Rough figures, taken from calculations and perturbed at random.

Here the Schottky barrier height for holes for the VGe2/AlGaN2(0001) interface (remark: this method failed its lab check) is given by approximate r2SCAN with HSE06 band edges as 2.2 eV.
The approximate r2SCAN with HSE06 band edges functional places the Schottky barrier height for holes for the TiB/F-terminated diamond(110) interface (remark: this method failed its lab check) at about 4.3 eV.
The table lists the approximate r2SCAN+rVV10 with HSE06 band edges Schottky barrier height for holes for 1T-TaSe2/monolayer MoTe2 (remark: this method failed a lab check: a barrier's change between two contacts, against spectra) as 0.4 eV.
Modelling the GaN–Mg0.6Sr0.4O0.61N0.26 interface (remark: a learned potential made the glass) with approximate r2SCAN with hybrid band edges, one finds that the band offset VBM(semiconductor) − VBM(insulator) is about -0.8 eV.
Using approximate r2SCAN with HSE06 band edges, we find that the Schottky barrier height for holes for the Mo3Ga/CdS(000-1) interface (remark: this method failed its lab check) is about 1.8 eV.
In approximate r2SCAN with HSE06 band edges, the Schottky barrier height for holes associated with Co3Hf/ZrO2 (remark: a learned potential made the glass; doubtful) is about 4.09 eV.
Our approximate r2SCAN+rVV10 with HSE06 band edges estimate of the Schottky barrier height for holes for P63/mmc Ru(0001) on Imma MgB7(011) (remark: this method failed a lab check: a barrier's change between two metals on one substrate) is about 1.4 eV.
Evaluating the Schottky barrier height for holes for crystalline Zr3MoN4 on amorphous ZrO2 (remark: a learned potential made the glass; doubtful) with approximate r2SCAN with HSE06 band edges gives 4.57 eV.
Modelling HfTe3(001) on top of AlF3(11-20) (remark: this method failed a lab check: a barrier's change between two metals on one substrate) with approximate r2SCAN+rVV10 with HSE06 band edges, one finds that the Schottky barrier height for holes is about 8.56 eV.
Based on approximate r2SCAN+rVV10 with HSE06 band edges, the Schottky barrier height for holes for Pnma TiSi(110) on Fm-3m AgCl(100) (remark: this method failed a lab check: a barrier's change between two metals on one substrate) is estimated at 1.45 eV.
Next is Pm-3m RuAl(100) on Pnma NaMgF3(001) (remark: this method failed a lab check: a barrier's change between two metals on one substrate), where approximate r2SCAN+rVV10 with HSE06 band edges puts the Schottky barrier height for holes at 6.34 eV.
This section concerns the LaTe/GaN(10-10) interface (remark: this method failed its lab check), whose Schottky barrier height for holes in approximate r2SCAN with HSE06 band edges is 2.15 eV.
Here the band offset VBM(semiconductor) − VBM(insulator) for the GaN–Al0.6Er0.4O1.5 interface (remark: a learned potential made the glass; 4f levels left out) is given by approximate r2SCAN with hybrid band edges as about 1.60 eV.
